LaRh2As [Pnma]; ML-r²SCAN; incompressibility 133 GPa
a-Se0.73Sb0.19Ga0.08; ML-r2SCAN+D3 (remark: a learned potential made the glass); estimated energy gap excluding band tails 1.1 eV
C20H16N4O4 [P-1]; ML-HSE; estimated band gap E_g 3.3 eV
O5 Sb1 Ta1 [C2/c]; ML-r2SCAN+U; G-modulus 112 GPa
SrVO3 on 4H-SiC(000-1); ML-r²SCAN; interface energy E_int -1.8 J/m²
a-ZrO2 with a crystalline Nb3VN4 metal gate, with 7 O/nm² at the interface; ML-r²SCAN (remark: a learned potential made the glass; this method failed a lab check); eWF 5.0 eV
CaAu11Ge [C2/m]; ML-r²SCAN; G-modulus 17 GPa
TaPt3 on an AlSb(001) substrate; ML-r2SCAN with HSE06 band edges (remark: this method failed a lab check); electron Schottky barrier 1.0 eV
SrLaZnNbO6 [P1]; ML-r²SCAN; ε_s 34
cesium bismuth copper sulfide CsBi2CuS4 [Cmc21], Cs on the Bi site (Cs_Bi), in the growth regime where the defect forms most readily; ML-r2SCAN with HSE06 band edges (remark: further charges may be stable); midgap formation energy 1.7 eV
C2 La6 N6 Na6 O5 [P-1]; ML-r2SCAN+rVV10; hole effective mass m_h* 4 m_e
C19H16N2O4 [P1]; ML-r2SCAN+U; electronic dielectric constant 3.0